Within ML-HSE06 with spin–orbit coupling, the In0.0625Ga0.9375As0.1875P0.8125/GaAs0.5P0.5 interface (substrate: Si0.75Ge0.25(110)) is found to have a predicted energy gap of the first layer of 1.93 eV.